A fitted model's guesses for materials that may not exist (not first-principles results):

ML-r²SCAN+rVV10 run on Y2Rh3AgBi4 (P-4m2) finished: luminous transmittance T_lum for a 10 nm thin film = 31 %
ML-r²SCAN run on Ga2Cu5La (Immm) finished: luminous transmittance T_lum for a 10 nm thin film = 39 %
ML-r²SCAN run on ZnAuPdTi (F-43m) finished: luminous transmittance T_lum for a 10 nm thin film = 33 %
ML-r²SCAN run on ZrIrGa (Pnma) finished: luminous transmittance T_lum for a 10 nm thin film = 25 %
ML-r²SCAN run on Zn6GaMg2 (C2/m) finished: luminous transmittance T_lum for a 10 nm thin film = 11 %
ML-r²SCAN run on In2MgBa4 (R-3m) finished: luminous transmittance T_lum for a 10 nm thin film = 33 %
ML-r²SCAN run on Ag7Cu2 (I4/mmm) finished: luminous transmittance T_lum for a 10 nm thin film = 61 %
ML-r²SCAN run on TiMoNbHf (F-43m) finished: luminous transmittance T_lum for a 10 nm thin film = 26 %
ML-r²SCAN run on NdAuGa3 (I4mm) finished: luminous transmittance T_lum for a 10 nm thin film = 17 %
ML-r²SCAN+rVV10 run on Sc9Sb3As4P2 (Pmmm) finished: luminous transmittance T_lum for a 10 nm thin film = 32 %
ML-r²SCAN run on V3C (Pnma) finished: luminous transmittance T_lum for a 10 nm thin film = 16 %
ML-r²SCAN run on Sn2Fe6Al4Mg3 (Cm) finished: luminous transmittance T_lum for a 10 nm thin film = 23 %